Rough figures, taken from calculations and perturbed at random

| Compound | Symmetry | System | Functional | Remark | Result |
|---|---|---|---|---|---|
| cubic Y2O3 | Ia-3 | Ge_Y–N_O complex | approximate DFT-HSE06 | Ge_Y–N_O(+5) may not be converged | association energy for Fermi level at the host's own trapped hole's level (energy released on pairing) -0.15 eV |
| bixbyite In2O3 | Ia-3 | Ga_In–Sn_In complex | approximate DFT-HSE06 | - | association energy for neutral defects (energy released on pairing) 0.65 eV |
| HfO2 | Pca21 | C on O's site next to Ta on Hf's site | approximate DFT-HSE06 | - | association energy for neutral defects (energy released on pairing) 2.49 eV |
| ordered Hf0.5Zr0.5O2 | Pc | Al_Hf–La_Hf complex, atomically ordered alloy | approximate DFT-HSE06 | the host may rearrange around Al_Hf–La_Hf(+1); the host may rearrange around La_Hf(+1) | association energy for Al_Hf⁰ + La_Hf⁺¹ -> (Al_Hf–La_Hf)⁺¹ (energy released on pairing) 1.05 eV |
| theta-Al2O3 | - | Si_Al–Si_Al complex | approximate DFT-HSE06 | - | association energy for Si_Al⁺¹ + Si_Al⁺¹ -> (Si_Al–Si_Al)⁺² (energy released on pairing) -0.33 eV |
| diamond cubic Si | Fd-3m | Ga on Si's site next to In on Si's site | approximate DFT-HSE06 | - | association energy for Ga_Si⁻¹ + In_Si⁻¹ -> (Ga_Si–In_Si)⁻² (energy released on pairing) -0.21 eV |
| 4H-SiC | - | Al_Si–O_i complex | approximate DFT-HSE06 | - | association energy for Al_Si⁻¹ + O_i⁰ -> (Al_Si–O_i)⁻¹ (energy released on pairing) 0.14 eV |
| cuprite Cu2O | - | H_i–H_i complex | approximate DFT-HSE06 | the host may rearrange around H_i–H_i(-2); the host may rearrange around H_i(-1) | association energy for H_i⁻¹ + H_i⁻¹ -> (H_i–H_i)⁻² (energy released on pairing) 0.52 eV |
| h-BN | - | C_B–V_B complex | approximate DFT-HSE06 | v_B can rearrange into a lower defect | association energy for neutral defects (energy released on pairing) 3.18 eV |
| zinc-blende GaAs | F-43m | Ga on As's site next to interstitial H | approximate DFT-HSE06 | - | association energy for Fermi level in the middle of the gap (energy released on pairing) 1.37 eV |
| wurtzite ZnO | P6_3mc | Ag_Zn–V_O complex | approximate DFT-HSE06 | - | association energy for Ag_Zn⁻¹ + V_O⁰ -> (Ag_Zn–V_O)⁻¹ (energy released on pairing) 1.57 eV |
| wurtzite GaN | - | As_N–Zn_Ga complex | approximate DFT-HSE06 | As_N–Zn_Ga(+3) can rearrange into a lower defect; As_N–Zn_Ga can rearrange into a lower defect | association energy for Fermi level at the valence band maximum (energy released on pairing) 1.56 eV |
| periclase (MgO) | - | N_O–V_Mg complex | approximate DFT-HSE06 | N_O–v_Mg can rearrange into a lower defect | association energy for neutral defects (energy released on pairing) 2.3 eV |
| wurtzite AlN | P63mc | B on Al's site next to Ge on Al's site | approximate DFT-HSE06 | - | association energy for neutral defects (energy released on pairing) 0.69 eV |
| alpha-quartz SiO2 | P3_221 | As_Si–P_Si complex | approximate DFT-HSE06 | - | association energy for Fermi level at the valence band maximum (energy released on pairing) -1.17 eV |
| 2H-WSe2 | - | Nb_W–H_i complex | approximate DFT-HSE06 | - | association energy for Fermi level at the valence band maximum (energy released on pairing) 0.65 eV |
| zinc-blende CdTe | - | Ga_Cd–Na_Cd complex | approximate DFT-HSE06 | - | association energy for Ga_Cd⁺¹ + Na_Cd⁻¹ -> (Ga_Cd–Na_Cd)⁰ (energy released on pairing) 0.33 eV |
| zinc-blende Si0.5Ge0.5 | - | B_Si–V_Si complex, atomically ordered alloy | approximate DFT-HSE06 | B_Si–v_Si can rearrange into a lower defect; B_Si(-1) can rearrange into a lower defect | association energy for B_Si⁻¹ + V_Si⁻¹ -> (B_Si–V_Si)⁻² (energy released on pairing) -0.14 eV |
| hafnon (HfSiO4) | - | Si_Hf–Ti_Hf complex | approximate DFT-HSE06 | - | association energy for Si_Hf⁰ + Ti_Hf⁰ -> (Si_Hf–Ti_Hf)⁰ (energy released on pairing) 0.83 eV |
| indium gallium zinc oxide InGaZnO4 | P2/m | Sn_Ga–O_i complex, atomically ordered alloy | approximate DFT-HSE06 | Sn_Ga–O_i(+1) is lower with its parts further apart | association energy for Sn_Ga⁺¹ + O_i⁰ -> (Sn_Ga–O_i)⁺¹ (energy released on pairing) -0.16 eV |
| anatase TiO2 | I4_1/amd | Al_Ti–V_O complex | approximate DFT-HSE06 | - | association energy for Al_Ti⁰ + V_O⁺² -> (Al_Ti–V_O)⁺² (energy released on pairing) 0.17 eV |
| monoclinic Ga2O3 | - | Hf_Ga–In_Ga complex | approximate DFT-HSE06 | - | association energy for Hf_Ga⁺¹ + In_Ga⁰ -> (Hf_Ga–In_Ga)⁺¹ (energy released on pairing) -0.1 eV |
| monoclinic ZrO2 | - | La_Zr–H_i complex | approximate DFT-HSE06 | - | association energy for La_Zr⁻¹ + H_i⁻¹ -> (La_Zr–H_i)⁻² (energy released on pairing) 0.32 eV |
| diamond-cubic Ge | Fd-3m | As on Ge's site next to As on Ge's site | approximate DFT-HSE06 | - | association energy for neutral defects (energy released on pairing) 0.09 eV |